Output of a DFT surrogate for real and hypothetical materials.

Be4TcZr (space group P63mc) was studied in ML-r2SCAN meta-GGA, where its estimated band-gap energy equals 0.00 eV. amorphous Si31.4Hf9.4O14.8N44.4 was studied in ML-r2SCAN meta-GGA (remark: a learned potential made the glass), where its static dielectric constant equals 10.8.